Properties predicted by machine learning for known or invented materials (not simulated directly):

[ML-r2SCAN+U] Ta₃Mn₂CdSbO₁₃ (space group P2₁/c, #14): splitting between the top valence band and the next same-spin band = 0.005 eV